Estimated by a model fitted to DFT

Calculations on the B-C pair (B$_\text{Ga}$–C$_\text{Ga}$) in cubic GaAs with surrogate HSE06 (remark: shallow levels aren't counted) yield a charge-state transition level (+/0) under the CBM of 0.14 eV.

Calculations on the B-K pair (B$_\text{Si}$–K$_\text{Hf}$) in zircon-type HfSiO$_{4}$ with ML-predicted HSE06 yield an E$_{b}$ for (B$_\text{Si}$–K$_\text{Hf}$)$^{3-}$ formed from B$_\text{Si}^{-}$ + K$_\text{Hf}^{2-}$ (positive if bound) of 0.41 eV.

With ML-estimated HSE06, we obtain for the Na-Sn pair (Na$_\text{Al}$–Sn$_\text{Al}$) in 2H-AlN an E$_{b}$ for (Na$_\text{Al}$–Sn$_\text{Al}$)$^{0}$ formed from Na$_\text{Al}^{-}$ + Sn$_\text{Al}^{+}$ (positive if bound) of 0.7 eV.

Calculations on O on Si's site next to interstitial Cu in diamond cubic Si (Fd-3m) with ML-estimated HSE06 (remark: shallow levels aren't counted) yield a charge-state transition level (+/0) referenced to the VBM of 0.58 eV.

With ML-predicted HSE06, we obtain for the Ag-Li pair (Ag$_\text{Ti}$–Li$_\text{i}$) in rutile TiO$_{2}$ (P4$_{2}$/mnm, no. 136) an E$_{b}$ for (Ag$_\text{Ti}$–Li$_\text{i}$)$^{2-}$ formed from Ag$_\text{Ti}^{3-}$ + Li$_\text{i}^{+}$ (positive if bound) of 0.34 eV.

With ML-HSE06, we obtain for the B-K pair (B$_\text{Si}$–K$_\text{i}$) in zinc-blende SiGe (F$\bar{4}$3m, no. 216) (an ordered alloy) an E$_{b}$ for neutral defects (positive if bound) of 1.46 eV.

Calculations on the Hf-O pair (Hf$_\text{Sr}$–O$_\text{i}$) in antiferrodistortive TiSrO$_{3}$ with ML-predicted HSE06 yield an E$_{b}$ for Fermi level at the host's own trapped hole's level (positive if bound) of -0.15 eV.

With ML-estimated HSE06, we obtain for La on Hf's site next to P on O's site in monoclinic HfO2 (P21/c) an E$_{b}$ for (La$_\text{Hf}$–P$_\text{O}$)$^{4+}$ formed from La$_\text{Hf}^{-}$ + P$_\text{O}^{5+}$ (positive if bound) of 1.66 eV.

With ML-estimated HSE06, we obtain for the Ti-Ga pair (Ti$_\text{Ga}$–Ga$_\text{i}$) in beta-Ga$_{2}$O$_{3}$ an E$_{b}$ for (Ti$_\text{Ga}$–Ga$_\text{i}$)$^{+}$ formed from Ti$_\text{Ga}^{0}$ + Ga$_\text{i}^{+}$ (positive if bound) of 0.29 eV.

Calculations on interstitial Cu next to interstitial Li in wurtzite GaN (P63mc) with ML-estimated HSE06 yield an E$_{b}$ for (Cu$_\text{i}$–Li$_\text{i}$)$^{3+}$ formed from Cu$_\text{i}^{2+}$ + Li$_\text{i}^{+}$ (positive if bound) of -0.74 eV.

With ML-predicted HSE06, we obtain for the C-Pt pair (C$_\text{Si}$–Pt$_\text{C}$) in 4H-SiC an E$_{b}$ for Fermi level at the conduction band minimum (positive if bound) of 2.02 eV.

Calculations on Co$_\text{i}$ diffusion in tetragonal SnO$_{2}$ (P4$_{2}$/mnm, no. 136) (rutile, q=+1) with estimated HSE06 yield a migration barrier of 0.39 eV.

Calculations on the Hf-Fe pair (Hf$_\text{In}$–Fe$_\text{i}$) in bixbyite In$_{2}$O$_{3}$ (Ia$\bar{3}$, no. 206) with surrogate HSE06 yield an E$_{b}$ for neutral defects (positive if bound) of 0.01 eV.

Calculations on Ta$_\text{i}$ diffusion in cubic AlAs (F$\bar{4}$3m, no. 216) (zinc-blende, q=+5) with ML-predicted r2SCAN yield a migration barrier of 2.4 eV.

With surrogate HSE06, we obtain for the B-Ge pair (B$_\text{Mg}$–Ge$_\text{Mg}$) in rock-salt MgO an E$_{b}$ for (B$_\text{Mg}$–Ge$_\text{Mg}$)$^{3+}$ formed from B$_\text{Mg}^{+}$ + Ge$_\text{Mg}^{2+}$ (positive if bound) of 0.15 eV.

With surrogate HSE06, we obtain for the Re-Si pair (Re$_\text{B}$–Si$_\text{B}$) in hexagonal BN an E$_{b}$ for (Re$_\text{B}$–Si$_\text{B}$)$^{3+}$ formed from Re$_\text{B}^{2+}$ + Si$_\text{B}^{+}$ (positive if bound) of -1.62 eV.

With surrogate HSE06, we obtain for the S-Fe pair (S$_\text{O}$–Fe$_\text{i}$) in B4 ZnO (remark: shallow levels aren't counted) a charge-state transition level (2+/+) referenced to the VBM of 1.36 eV.

Calculations on S on O's site next to a vacancy of O in alpha-Al2O3 (R-3c) with ML-predicted HSE06 yield an E$_{b}$ for neutral defects (positive if bound) of 0.42 eV.

With ML-estimated HSE06, we obtain for Ga on Mo's site next to interstitial N in 2H-MoS2 (P63/mmc) an E$_{b}$ for (Ga$_\text{Mo}$–N$_\text{i}$)$^{0}$ formed from Ga$_\text{Mo}^{-}$ + N$_\text{i}^{+}$ (positive if bound) of 1.15 eV.

With ML-predicted HSE06, we obtain for the Si-N pair (Si$_\text{Zr}$–N$_\text{i}$) in monoclinic ZrHfO$_{4}$ (Pc, no. 7) (an ordered alloy) an E$_{b}$ for Fermi level at the conduction band minimum (positive if bound) of -0.09 eV.

With ML-predicted HSE06, we obtain for the Ga-vacancy pair (Ga$_\text{O}$–V$_\text{O}$) in A-La$_{2}$O$_{3}$ an E$_{b}$ for (Ga$_\text{O}$–V$_\text{O}$)$^{2-}$ formed from Ga$_\text{O}^{2-}$ + V$_\text{O}^{0}$ (positive if bound) of 0.92 eV.

Calculations on La on Y's site next to La on Y's site in cubic Y2O3 (Ia-3) with surrogate HSE06 (remark: shallow levels aren't counted) yield a charge-state transition level (-/2-) referenced to the VBM of 5.65 eV.

Calculations on the Sn-F pair (Sn$_\text{Ge}$–F$_\text{i}$) in diamond-cubic Ge (Fd$\bar{3}$m, no. 227) with ML-predicted HSE06 yield an E$_{b}$ for neutral defects (positive if bound) of -0.01 eV.

Calculations on the Re-vacancy pair (Re$_\text{Ga}$–V$_\text{Ga}$) in zinc-blende GaP with ML-estimated HSE06 (remark: shallow levels aren't counted) yield a charge-state transition level (0/-) referenced to the VBM of 0.51 eV.